Note: every value here is a machine-learned estimate of the named method's result; none was calculated or measured. Some random noise has been added.

Checked the ML-DFT-HSE06 binding energy for neutral defects (energy cost of separating the pair) for the Pd(Si)-Zr(Si) associate in Si-I and got 1.9 eV.
With the ML-r2SCAN+rVV10 functional, the work of separation (relaxed, with the impurity staying on whichever surface gives the lower energy) for ruthenium diboride-type RuB2(110) coated with Sb(0001), with C impurities at 1.3e15 cm⁻² at the boundary (remark: this method has passed no lab check, and failed one on pairs that react) works out to 0.7 J/m^2.
When Sn at a site normally held by Si sitting between the Al film and the SiGe(110) surface (remark: an idealized interface) is treated with ML-DFT-r2SCAN, the minimum segregation energy (interface minus semiconductor interior, at the most favourable site) is -0.15 eV.
The entry for Ti at a site normally held by W and an extra Zn atom on the monolayer side by side in ML WS2 records the ML-DFT-HSE06 pair binding energy (neutral charge states, negative if unbound) as 2.01 eV.
If you need the neutral-interstitial binding energy for diamond cubic silicon containing a single Al interstitial attached to the Ge4V cluster, ML-DFT-HSE06 gives 5.8 eV.
